Machine-learning estimates, not calculations

Q: What does ML-r2SCAN+rVV10 give for the Ca(111)/Y2Si2O7(111) interface (remark: this method failed a lab check: a work of adhesion's change between two substrates)?
A: The work of separation is 1.4 J/m².

Task: estimate the ML-r2SCAN+rVV10 result for tetragonal TaO2(101) on top of tetragonal NbP(101).
Answer: work of separation 1.9 J/m²

Q: What does ML-r2SCAN+rVV10 give for Ru(0001) on ZnAl2O4(001) (spinel structure) (remark: this method failed a lab check: a work of adhesion's change between two substrates)?
A: The work of separation is 1.3 J/m².

Task: estimate the ML-r2SCAN+rVV10 result for P-421c Pd4Se(100) on Pm-3m HfRu(111).
Answer: work of separation 4.9 J/m²